Machine-learning estimates for materials that may not exist (not calculations).

formula	symmetry	system	theory	remark	result
Ce2 O21 Ta6 Te2	C2/m	cerium diffusing interstitially, ion charge: 2, path: the easiest	ML-r²SCAN on a learned potential's paths	-	activation barrier for hopping 2.9 eV
O7 Sr2 Zr2	Cmc2_1	-	ML-DFT (r2SCAN)	-	estimated band gap E_g 3.4 eV
amorphous S53Al37Y10 oxynitride with 38% N	-	-	an ML model of a learned potential	-	ρ_mass 3.4 g/cm³
Hf-P metallic glass (17 at.% P, balance Hf)	-	-	ML-DFT (r2SCAN)	a learned potential made the glass; the modulus is about 15% above a fully relaxed glass's	elastic modulus 120 GPa